Surrogate-model predictions

| formula | case | method | result |
|---|---|---|---|
| 4H-SiC | interstitially diffusing Ba in charge state +2 | estimated r2SCAN | long-range migration barrier 2.34 eV |
| HfO2 | interstitially diffusing As carrying total charge +1, polar orthorhombic | ML-estimated HSE06 | migration enthalpy 1.57 eV |
| GeO2 | Fe interstitial carrying total charge 0, rutile | surrogate HSE06 | migration barrier 0.36 eV |
| rhombohedral LaAlO3 | N_int in the -3 charge state | surrogate r2SCAN | hopping barrier for long-range diffusion 1.71 eV |